These calculated values have been blurred a little, so none is exact.

The approximate DFT (r2SCAN) value of the transition level (+/−) above E_v for the Cu-Zr pair (Cu_i–Zr_Hf) in baddeleyite-type HfO2 is about 3.67 eV.
For reference, the approximate DFT (r2SCAN) transition level (6+/4+) above E_v for S on O's site next to a vacancy of O in monoclinic HfO2 (P21/c) (remark: S_O–v_O(+6) is lower with its parts further apart; S_O–v_O(+6) has rearranged away from the named sites; S_O–v_O(+6) may not be converged; the host may rearrange around S_O–v_O(+6); a level of S_O–v_O may be missing) is -0.18 eV.
The predicted transition level (2+/0) above E_v for the H-Si pair (H_i–Si_B) in h-BN, using approximate hybrid DFT (HSE06), is about 1.7 eV.
Next is substitutional S (S_Si) in Si, where approximate DFT (r2SCAN) puts the double donor level (2+/+) above E_v at 0.29 eV.
We report the approximate PBE0 donor level (+/0) above E_v for La substituting for Hf (La_Hf) in HfSiO4 (I4_1/amd) as 0.68 eV.
Next is C on B's site next to S on N's site in BN (F-43m) (remark: C_B–S_N(0) can rearrange into a lower defect; C_B–S_N can rearrange into a lower defect), where approximate PBE0 puts the donor level (+/0) above E_v at about 4.51 eV.
We consider the F-Cl pair (F_O–Cl_O) in sapphire (Al2O3), for which the approximate DFT (r2SCAN) transition level (0/2−) above E_v is 7.0 eV.
Property: transition level (4−/5−) above E_v; system: the Ta-La pair (Ta_Hf–La_Hf) in ordered Hf0.5Zr0.5O2 (Pc, alloy with ordered site occupancy) (remark: some electrons of La_Hf–Ta_Hf(-4) may be the host's own; some electrons of La_Hf–Ta_Hf(-5) may be the host's own; La_Hf–Ta_Hf(-5) may not be converged); approximate DFT (r2SCAN) value: about 4.0 eV.
Using approximate DFT (r2SCAN), we find that the donor level (+/0) above E_v for N on Se's site in 2H-WSe2 (P63/mmc) (remark: at or just beyond a band edge in HSE06) is -0.1 eV.
What does approximate DFT (r2SCAN) give for the double donor level (2+/+) above E_v of the vacancy-As pair (V_Si–As_Si) in zinc-blende Si0.5Ge0.5 (alloy with ordered site occupancy) (remark: As_Si–v_Si(+1) can rearrange into a lower defect; at or just beyond a band edge in HSE06)? -0.19 eV.
When the Ti-Ga pair (Ti_Zr–Ga_Zr) in monoclinic ZrO2 is treated with approximate PBE0, the acceptor level (0/−) above E_v is 1.30 eV.
Evaluating the acceptor level (0/−) above E_v for Ti on Al's site next to Zr on Al's site in wurtzite AlN (P63mc) with approximate PBE0 gives 5.16 eV.
For a system consisting of the Hf-C pair (Hf_Al–C_O) in α-Al2O3 (R-3c) (remark: C_O–Hf_Al(+7) may not be converged; C_O–Hf_Al(+5) may not be converged; the host may rearrange around C_O–Hf_Al(+5); the host may rearrange around C_O–Hf_Al(+7)), the approximate DFT (r2SCAN) transition level (7+/5+) above E_v is 0.17 eV.
At the approximate PBE0 level, the transition level (0/2−) above E_v for Ti on Hf's site next to interstitial O in monoclinic HfO2 (P21/c) is about 2.7 eV.
If you need the transition level (4+/2+) above E_v for the Ti-S pair (Ti_Hf–S_O) in baddeleyite-type HfO2, approximate PBE0 gives 2.44 eV.
Going by approximate DFT (r2SCAN), the transition level (2+/0) above E_v for the Si-F pair (Si_Ga–F_O) in β-Ga2O3 (remark: F_O–Si_Ga(0) has rearranged away from the named sites; at or just beyond a band edge in HSE06) should be about 3.62 eV.
The approximate hybrid DFT (HSE06) number for the double acceptor level (−/2−) above E_v of the H-vacancy pair (H_i–V_Ga) in GaN is about 1.83 eV.
